Surrogate-model predictions

Formula & Functional & Remark & Work of separation W$_{sep}$ [J/m2] \\
\hline
Cr$_{2}$AlC (10$\bar{1}$0) covered by Hf (0001) & estimated r2SCAN+rVV10 & - & 3.29 \\
Ba$_{3}$GeO (010) covered by FeRh (100) & estimated r2SCAN+rVV10 & this method failed a lab check: work of separation & 1.32 \\
P63/mcm Ti5Si3(10-10) on R-3c LaAlO3(11-20) & estimated r2SCAN+rVV10 & this method failed a lab check: work of separation & 2.42 \\
LaCuO$_{3}$ (01$\bar{1}$2) covered by ZrRh$_{3}$ (100) & estimated r2SCAN+rVV10 & - & 6.16 \\
Li$_{2}$Se (111) covered by NbAu$_{2}$ (11$\bar{2}$0) & estimated r2SCAN+rVV10 & this method failed a lab check: work of separation & 0.95 \\
N-terminated ε-TaN-structured TaN (11$\bar{2}$1) covered by Sc (0001) & estimated r2SCAN+rVV10 & this method has passed no lab check, and failed one on pairs that react & 4.47 \\
Sm$_{2}$O$_{2}$S (0001) covered by Ti$_{5}$Si$_{4}$ (001) & estimated r2SCAN+rVV10 & this method failed a lab check: work of separation & 1.9 \\
Tl (10$\bar{1}$1) covered by FeAl$_{6}$ (100) & estimated r2SCAN+rVV10 & - & 1.11 \\
Fm-3m CsH(110) on I-42d CuInS2(110) & estimated r2SCAN+rVV10 & - & 1.07 \\
Ba$_{2}$ZnN$_{2}$ (101) covered by BaSiF$_{6}$ (11$\bar{2}$0) & estimated r2SCAN+rVV10 & - & 0.41 \\
P21/c MoO2(010) on R-3 MgPdF6(01-12) & estimated r2SCAN+rVV10 & this method failed a lab check: work of separation & 1.61 \\
Ti$_{2}$O$_{3}$ (11$\bar{2}$0) covered by YbIn (111) & estimated r2SCAN+rVV10 & - & 1.73 \\
RuP$_{2}$ (010) covered by MgSiAs$_{2}$ (100) & estimated r2SCAN+rVV10 & - & 1.7 \\
Pnma PtGe(001) on Pnma La2TiO5(100) & estimated r2SCAN+rVV10 & this method failed a lab check: work of separation & 1.33 \\
P63/mmc BaNiO3(10-10) on Fm-3m Rb2Se(111) & estimated r2SCAN+rVV10 & - & 0.7 \\
BAs (110) covered by HfMo$_{2}$ (111) & estimated r2SCAN+rVV10 & this method failed a lab check: work of separation & 3.64 \\
CsGeI$_{3}$ (11$\bar{2}$0) covered by V (110) & estimated r2SCAN+rVV10 & this method failed a lab check: work of separation & 1.72 \\
PdCoO$_{2}$ (0001) covered by TbHg (100) & estimated r2SCAN+rVV10 & - & 5.34 \\
R-3m PdCoO2(0001) on P42/mnm TaO2(100) & estimated r2SCAN+rVV10 & - & 2.92 \\
Pt$_{2}$Ge$_{3}$ (201) covered by PtSb (10$\bar{1}$1) & estimated r2SCAN+rVV10 & - & 2.01 \\
SiO$_{2}$ (101) (P4$_{1}$2$_{1}$2) covered by Yb (111) & estimated r2SCAN+rVV10 & this method failed a lab check: work of separation & 2.94 \\
SiC$_{2}$N$_{4}$ (100) covered by MgSe$_{2}$ (100) & estimated r2SCAN+rVV10 & - & 0.83 \\
Ti$_{6}$Ge$_{5}$ (010) covered by Ta$_{2}$C (01$\bar{1}$1) & estimated r2SCAN+rVV10 & - & 3.11 \\
Co$_{2}$Al$_{9}$ (001) covered by PtGe$_{2}$ (101) & estimated r2SCAN+rVV10 & - & 2.93 \\